The numbers that follow are not calculations or measurements: all are machine-learned estimates of what the specified method would give. Some random noise has been added.

Evaluating the neutral-state binding energy for the nearest-neighbour pair of Cr at an interstitial site and the Nb-on-Ge substitution in germanium with surrogate HSE06 gives 1.8 eV.
Using surrogate HSE06, we find that the capture energy (drop in energy on adding one neutral interstitial to the neutral cluster) for an interstitial Pd atom added to a single P2V defect in Si (Fd-3m) is about 3.8 eV.
The value we adopt for the surrogate HSE06 defect-defect binding energy of Zn substituting for Cu next to one Sc atom in an interstitial position in Cu2O (remark: all defects neutral) is 0.80 eV.
If you need the trapping energy (energy released when the neutral cluster binds one more neutral interstitial) for the C_i defect bound to a vacancy whose nearest neighbours include three C in germanium, surrogate HSE06 gives about 4.9 eV.
Checked the surrogate HSE06 binding energy for Si on the As sublattice as a nearest neighbour of the As monovacancy in AlAs (F-43m) (remark: all defects neutral) and got about 1.5 eV.
In surrogate r2SCAN, the work of separation (relaxed, with the impurity staying on whichever surface gives the lower energy) associated with the Fe(110)-on-Pd-ended PdCoO2(0001) (delafossite structure) interface carrying an amount of Mg equivalent to 1/3 ML (remark: not checked against measurements) is 2.4 J/m2.
Surrogate r2SCAN best-site segregation energy (interface minus semiconductor interior) for one Nb atom in an interstitial position in the interfacial region of Li/SiGe(001) (remark: an idealized interface): -1.0 eV.
